Neural-network predictions for materials that may not exist (not calculations):

| Compound | Symmetry | Case | Method | Remark | Formation energy with Fermi level at valence band top (charge 0) [eV] |
|---|---|---|---|---|---|
| monoclinic ReBaN3 | C2, No. 5 | H_i, in the growth regime where the defect forms most readily | ML-r2SCAN with HSE06 band edges | further charges may be stable | 1.11 |
| triclinic Ag2VO6As | P-1, No. 2 | F_O, in the growth regime where the defect forms most readily | ML-r2SCAN with HSE06 band edges | further charges may be stable | 1.24 |
| ZrSiO4 | I41/a | Sc on Zr's site, in the growth that favours it most | ML-r2SCAN with HSE06 band edges | further charges may be stable | 2.09 |
| orthorhombic AsO2 | Pnma, No. 62 | N_O, in the growth regime where the defect forms most readily | ML-r2SCAN+rVV10 with HSE06 band edges | further charges may be stable | 3.87 |